A fitted model's guesses for materials that may not exist (not first-principles results):

Formula	Symmetry	Case	Functional	Remark	Result
double perovskite Nd2MgTiO6	-	at 300 kelvin	ML-r2SCAN+U	-	monoisotopic lattice thermal conductivity 5.4 W/mK
cubic Cd3Pd intermetallic	Pm-3m	(211) surface plane	ML-DFT-r2SCAN	-	surface energy per unit area 0.79 J/m^2
orthorhombic Sr10Te2Ir3	Cmc21	-	ML-DFT-r2SCAN	-	compression modulus 27.9 GPa
tetragonal Ba2Pt4ZnBi3 intermetallic	P-4m2	-	ML-r2SCAN+rVV10	-	intraband plasma frequency 3.84 eV
monoclinic ordered ZrSe0.5S1.5	C2/m	nitrogen replacing selenium	ML-DFT-HSE06	further charges may be stable	transition level ε(0/−1) measured from the VBM 0.00 eV
monoclinic Sr6In2Co4Te15 (strontium indium cobalt telluride)	Cc	-	ML-r2SCAN+U	-	estimated band-gap energy 0.54 eV
monoclinic Hf2Nb3N4 (hafnium niobium nitride)	C2/m	(30-1) surface plane	ML-DFT-r2SCAN	-	work function φ 2.96 eV
tetragonal Zr5Bi3S (zirconium bismuth sulfide)	P4/mmm	-	ML-r2SCAN+rVV10	-	modulus of rigidity (G) 35.9 GPa
orthorhombic Ba2PtZn3 intermetallic	Fmmm	-	ML-DFT-r2SCAN	-	enthalpy of formation -0.45 eV/atom
Pt(001)/CuAlO2(01−12) interface	-	-	ML-r2SCAN+rVV10 with HSE06 band edges	-	n-type barrier height 2.23 eV
BL VNi2Te3	-	-	ML-r2SCAN+rVV10	this method failed a lab check	work of separation 0.357 J/m^2
glassy SiAlZrBOxNy (Si:Al:Zr:B = 59:31:6:4, O:N = 65:35)	-	-	ML-r2SCAN+rVV10	a learned potential made the glass	formation energy E_f -2.32 eV/atom
triclinic Ba3Li12GeAs8	P-1	-	ML-DFT-r2SCAN	-	conduction-band effective mass 0.69 m_e
tetragonal MgW2Ir3 intermetallic	P4/mmm	-	ML-DFT-r2SCAN	-	estimated band-gap energy 0.00 eV
Fm-3m Au(111) on P63/mmc WSe2(0001), fit 2	-	-	ML-r2SCAN+rVV10	this method failed a lab check	work of separation 0.62 J/m^2
cubic K2TeBr6	Fm-3m	-	ML-r2SCAN+rVV10	-	conduction-band effective mass 0.40 m_e
monoclinic Cs2PbBaBr4Cl2	P21/c	-	ML-DFT-HSE06	-	estimated band-gap energy 4.59 eV
Pt(100) [Fm-3m] deposited on BaHBr(001) [P4/nmm]	-	-	ML-r2SCAN+rVV10	this method failed a lab check	work of separation 0.89 J/m^2
SrGeO3(10-1) [C2/c] contacted by Pt(100) [Fm-3m]	-	-	ML-r2SCAN+rVV10 with HSE06 band edges	this method failed a lab check	n-type barrier height 1.81 eV
LaScO3/NaTaO3 interface (substrate: SrTiO3(001))	-	-	an ML model of a dielectric-dependent hybrid + SOC	this method failed a lab check	conduction band offset Ec(second layer) − Ec(first layer) -2.22 eV
tetragonal Zr3Mn3Pd2Au intermetallic	P4/mmm	-	ML-DFT-r2SCAN	-	estimated band-gap energy 0.00 eV
Pnma YScO3(100) on P-4m2 Si3Ge(112) [diamond structure (110)]	-	-	ML-r2SCAN+rVV10 with HSE06 band edges	-	valence band offset Ev(film) − Ev(substrate) -3.87 eV
(110)-oriented tetragonal Mg3Sb3Te5Mo3Ru3 surface	P4/mmm	-	an ML model of the study of adsorption in HSE06 (starting from r2SCAN's structures)	-	O adsorption energy (HSE06) -0.02 eV
monoclinic AlI3Br6	C2/c	-	ML-DFT-r2SCAN	-	modulus of rigidity (G) 3.60 GPa